# Approximate values from a learned model for real and hypothetical materials (not simulated directly)

compound & space group & case & functional & result \\
\hline
monoclinic Ti₃Al₂MgO₁₀ & Cm, No. 8 & at a temperature of 300 K & ML-r²SCAN & κ_lat without phonon-isotope scattering 9 W/(m·K) \\
triclinic Sn₄Nb₂HfCa₄Cl₄O₁₇ & P-1, No. 2 & at a temperature of 300 K & ML-r²SCAN+rVV10 & κ_lat without phonon-isotope scattering 2.9 W/(m·K) \\
triclinic Ni₃Cd₄MgAs₈O₂₈ & P1, No. 1 & at a temperature of 300 K & ML-r²SCAN+U & κ_lat without phonon-isotope scattering 2.0 W/(m·K) \\
tetragonal ZrSc₃Cs₃S₈ & P4₂/m, No. 84 & - & ML-r²SCAN & isotopically pure average lattice thermal conductivity at 300 K (r2SCAN, BTE) 1.6 W/(m·K) \\
trigonal VGaO₄ & P3₁21, No. 152 & at a temperature of 300 K & ML-r²SCAN & κ_lat without phonon-isotope scattering 2.0 W/(m·K) \\
orthorhombic Sr₃As₂ & Pnma, No. 62 & - & ML-r²SCAN+rVV10 & isotopically pure average lattice thermal conductivity at 300 K (r2SCAN, BTE) 1.5 W/(m·K) \\
orthorhombic BiGaMg₄Na₂Te₈ & Pnma, No. 62 & at a temperature of 300 K & ML-r²SCAN+rVV10 & κ_lat without phonon-isotope scattering 0.6 W/(m·K) \\
orthorhombic In₂YN₃ & Pnma, No. 62 & - & ML-r²SCAN & isotopically pure average lattice thermal conductivity at 300 K (r2SCAN, BTE) 14 W/(m·K) \\
rhombohedral ZnMgSeS & R3m, No. 160 & at a temperature of 300 K & ML-r²SCAN+rVV10 & κ_lat without phonon-isotope scattering 18 W/(m·K) \\
orthorhombic Ti₂MgO₅ & Pbam, No. 55 & at a temperature of 300 K & ML-r²SCAN & κ_lat without phonon-isotope scattering 4 W/(m·K) \\
rhombohedral Al₆CaBa₂Si₃N₁₂ & R3, No. 146 & at a temperature of 300 K & ML-r²SCAN & κ_lat without phonon-isotope scattering 13 W/(m·K) \\
monoclinic Ca₆TeO₃S₂ & C2/m, No. 12 & at a temperature of 300 K & ML-r²SCAN+rVV10 & κ_lat without phonon-isotope scattering 4 W/(m·K) \\
hexagonal Be₃SrO₄ & P-62c, No. 190 & at a temperature of 300 K & ML-r²SCAN & κ_lat without phonon-isotope scattering 10 W/(m·K) \\
orthorhombic CdAcCsTe₃ & Cmcm, No. 63 & at a temperature of 300 K & ML-r²SCAN+rVV10 & κ_lat without phonon-isotope scattering 0.8 W/(m·K) \\
orthorhombic Sr₃GeSe₄ & Pmm2, No. 25 & at a temperature of 300 K & ML-r²SCAN+rVV10 & κ_lat without phonon-isotope scattering 2.4 W/(m·K) \\
Rb2Na2SiO4 & P-1 & at 300 K & ML-r²SCAN & κ_lat without phonon-isotope scattering 1.2 W/(m·K) \\
monoclinic Ca₂SO₄ & C2/c, No. 15 & at a temperature of 300 K & ML-r²SCAN & κ_lat without phonon-isotope scattering 2.6 W/(m·K) \\
Gd2W2O9 & Pbcn & at 300 K & ML-r²SCAN & κ_lat without phonon-isotope scattering 3.2 W/(m·K) \\
tetragonal ZnMgHg₂S₄ & I-42m, No. 121 & at a temperature of 300 K & ML-r²SCAN & κ_lat without phonon-isotope scattering 1.3 W/(m·K) \\
NaAgMg4Sc2O8 & P63/mmc & - & ML-r²SCAN & isotopically pure average lattice thermal conductivity at 300 K (r2SCAN, BTE) 16 W/(m·K) \\
KNa2P & Fm-3m & - & ML-r²SCAN+rVV10 & isotopically pure average lattice thermal conductivity at 300 K (r2SCAN, BTE) 1.6 W/(m·K) \\
TiSnO4 & I4/m & temperature: 300 & ML-r²SCAN & isotopically pure average lattice thermal conductivity at 300 K (r2SCAN, BTE) 8 W/(m·K) \\
Zn3Cd2Ga5Sb5Te5 & P1 & - & ML-r²SCAN+rVV10 & isotopically pure average lattice thermal conductivity at 300 K (r2SCAN, BTE) 6 W/(m·K) \\
orthorhombic YLa₃Te₆ & Cmc2₁, No. 36 & - & ML-r²SCAN & isotopically pure average lattice thermal conductivity at 300 K (r2SCAN, BTE) 1.3 W/(m·K) \\
hexagonal WSeO & P6₃/mmc, No. 194 & temperature: 300 & ML-r²SCAN+D4 & isotopically pure average lattice thermal conductivity at 300 K (r2SCAN, BTE) 76 W/(m·K) \\
orthorhombic Mg₃Cs₂Te₄ & Ibam, No. 72 & - & ML-r²SCAN+rVV10 & isotopically pure average lattice thermal conductivity at 300 K (r2SCAN, BTE) 0.8 W/(m·K) \\
orthorhombic Ga₅As₃Te₂S & Pmm2, No. 25 & at a temperature of 300 K & ML-r²SCAN & κ_lat without phonon-isotope scattering 9 W/(m·K) \\
triclinic ZrLiKCs₂O₄ & P-1, No. 2 & temperature: 300 & ML-r²SCAN & isotopically pure average lattice thermal conductivity at 300 K (r2SCAN, BTE) 0.7 W/(m·K) \\
monoclinic Ga₂Ag₂Se₃S & C2, No. 5 & at a temperature of 300 K & ML-r²SCAN & κ_lat without phonon-isotope scattering 0.6 W/(m·K) \\
monoclinic MgCuAgSiTe₃Se & Pc, No. 7 & - & ML-r²SCAN+rVV10 & isotopically pure average lattice thermal conductivity at 300 K (r2SCAN, BTE) 1.4 W/(m·K) \\
SrTiTeO5 & P-1 & temperature: 300 & ML-r²SCAN & isotopically pure average lattice thermal conductivity at 300 K (r2SCAN, BTE) 2.7 W/(m·K) \\
tetragonal Y₂La₂CaSrTe₈ & I-42d, No. 122 & - & ML-r²SCAN & isotopically pure average lattice thermal conductivity at 300 K (r2SCAN, BTE) 0.8 W/(m·K) \\